Within ML-DFT-r2SCAN, the Ir_Ag + Ag_Ir antisite pair in Ir5Ag7 (P2_1/c) (charge: 0) is found to have a total energy change on exchanging the positions of two nearby atoms of 0.32 eV.
Within ML-DFT-r2SCAN, the H_C + C_H antisite pair in Ta2CH2 (P-3m1) (charge: 0) is found to have a total energy change on exchanging the positions of two nearby atoms of 0.87 eV.